Predictions of a model fitted to DFT for materials that may not exist.

β-Al1.5In0.25Ga0.25O3/β-Al0.5In0.25Ga1.25O3 on β-Al0.25Ga1.75O3(001) by an ML model of a dielectric-dependent hybrid with spin–orbit coupling (remark: this method failed a lab check) => ΔEv (β-Al₁.₅In₀.₂₅Ga₀.₂₅O₃ relative to β-Al₀.₅In₀.₂₅Ga₁.₂₅O₃) -0.35 eV
β-Al₀.₇₅In₀.₅Ga₀.₇₅O₃/β-(AlₓGa₁₋ₓ)₂O₃ (x = 0.125) heterojunction, (2̄01) orientation, at the in-plane lattice constant of β-Al₀.₇₅Ga₁.₂₅O₃ by an ML model of a dielectric-dependent hybrid with spin–orbit coupling (remark: this method failed a lab check) => ΔEv (β-Al₀.₇₅In₀.₅Ga₀.₇₅O₃ relative to β-Al₀.₂₅Ga₁.₇₅O₃) 0.38 eV
β-Ga₂O₃/β-(AlₓGa₁₋ₓ)₂O₃ (x = 0.125) heterojunction, (001) orientation, at the in-plane lattice constant of β-Al₀.₅In₀.₂₅Ga₁.₂₅O₃ by an ML model of a dielectric-dependent hybrid with spin–orbit coupling (remark: this method failed a lab check) => ΔEv (β-Ga₂O₃ relative to β-Al₀.₂₅Ga₁.₇₅O₃) 0.00 eV
PbTiO₃/SrₓPb₁₋ₓTiO₃ (x = 0.5) heterojunction, (001) orientation, at the in-plane lattice constant of Sr₀.₅Pb₀.₅TiO₃ by an ML model of a dielectric-dependent hybrid with spin–orbit coupling (remark: this method failed a lab check) => ΔEv (PbTiO₃ relative to Sr₀.₅Pb₀.₅TiO₃) 0.02 eV
SrₓPb₁₋ₓHfO₃ (x = 0.5)/NaNbO₃ heterojunction, (001) orientation, at the in-plane lattice constant of Ba₀.₅Pb₀.₅HfO₃ by an ML model of a dielectric-dependent hybrid with spin–orbit coupling (remark: this method failed a lab check) => ΔEv (Sr₀.₅Pb₀.₅HfO₃ relative to NaNbO₃) 0.37 eV
SrHfₓTi₁₋ₓO₃ (x = 0.75)/CaHfO₃ heterojunction, (001) orientation, at the in-plane lattice constant of PbZr₀.₇₅Sn₀.₂₅O₃ by an ML model of a dielectric-dependent hybrid with spin–orbit coupling (remark: this method failed a lab check) => ΔEv (SrHf₀.₇₅Ti₀.₂₅O₃ relative to CaHfO₃) 0.19 eV
PbZr0.75Ti0.25O3/Sr0.5Pb0.5Hf0.75Ti0.25O3 on BaTiO3(001) by an ML model of a dielectric-dependent hybrid with spin–orbit coupling (remark: this method failed a lab check) => ΔEv (PbZr₀.₇₅Ti₀.₂₅O₃ relative to Sr₀.₅Pb₀.₅Hf₀.₇₅Ti₀.₂₅O₃) 0.04 eV
β-In0.25Ga1.75O3/β-Al0.25In0.25Ga1.5O3 on β-Al0.75Ga1.25O3(−201) by an ML model of a dielectric-dependent hybrid with spin–orbit coupling (remark: this method failed a lab check) => ΔEv (β-In₀.₂₅Ga₁.₇₅O₃ relative to β-Al₀.₂₅In₀.₂₅Ga₁.₅O₃) 0.02 eV
SrSnO₃/CaHfₓGe₁₋ₓO₃ (x = 0.75) heterojunction, (001) orientation, at the in-plane lattice constant of LaScO₃ by an ML model of a dielectric-dependent hybrid with spin–orbit coupling (remark: this method failed a lab check) => ΔEv (SrSnO₃ relative to CaHf₀.₇₅Ge₀.₂₅O₃) -0.31 eV
KNbO₃/KTaₓNb₁₋ₓO₃ (x = 0.5) heterojunction, (001) orientation, at the in-plane lattice constant of BiGaO₃ by an ML model of a dielectric-dependent hybrid with spin–orbit coupling (remark: this method failed a lab check) => ΔEv (KNbO₃ relative to KTa₀.₅Nb₀.₅O₃) 0.11 eV
β-Al₀.₇₅In₀.₅Ga₀.₇₅O₃/β-Al₁.₂₅In₀.₂₅Ga₀.₅O₃ heterojunction, (010) orientation, at the in-plane lattice constant of β-Al₀.₂₅In₀.₂₅Ga₁.₅O₃ by an ML model of a dielectric-dependent hybrid with spin–orbit coupling (remark: this method failed a lab check) => ΔEv (β-Al₀.₇₅In₀.₅Ga₀.₇₅O₃ relative to β-Al₁.₂₅In₀.₂₅Ga₀.₅O₃) 0.16 eV
β-Al₁.₂₅In₀.₂₅Ga₀.₅O₃/β-(AlₓGa₁₋ₓ)₂O₃ (x = 0.125) heterojunction, (010) orientation, at the in-plane lattice constant of β-Al₀.₇₅In₀.₂₅GaO₃ by an ML model of a dielectric-dependent hybrid with spin–orbit coupling (remark: this method failed a lab check) => ΔEv (β-Al₁.₂₅In₀.₂₅Ga₀.₅O₃ relative to β-Al₀.₂₅Ga₁.₇₅O₃) -0.18 eV
SrSnO₃/BaₓSr₁₋ₓZrO₃ (x = 0.5) heterojunction, (001) orientation, at the in-plane lattice constant of LaScO₃ by an ML model of a dielectric-dependent hybrid with spin–orbit coupling (remark: this method failed a lab check) => ΔEv (SrSnO₃ relative to Ba₀.₅Sr₀.₅ZrO₃) -0.15 eV
Ba0.5Pb0.5SnO3/LaInO3 on KNb0.75Sb0.25O3(001) by an ML model of a dielectric-dependent hybrid with spin–orbit coupling (remark: this method failed a lab check) => ΔEv (Ba₀.₅Pb₀.₅SnO₃ relative to LaInO₃) -0.07 eV
YScO₃/SrHfₓTi₁₋ₓO₃ (x = 0.5) heterojunction, (001) orientation, at the in-plane lattice constant of SrZr₀.₅Hf₀.₅O₃ by an ML model of a dielectric-dependent hybrid with spin–orbit coupling (remark: this method failed a lab check) => ΔEv (YScO₃ relative to SrHf₀.₅Ti₀.₅O₃) 0.16 eV
PbTiO₃/LaAlₓIn₁₋ₓO₃ (x = 0.75) heterojunction, (001) orientation, at the in-plane lattice constant of SrTiO₃ by an ML model of a dielectric-dependent hybrid with spin–orbit coupling (remark: this method failed a lab check) => ΔEv (PbTiO₃ relative to LaAl₀.₇₅In₀.₂₅O₃) 1.27 eV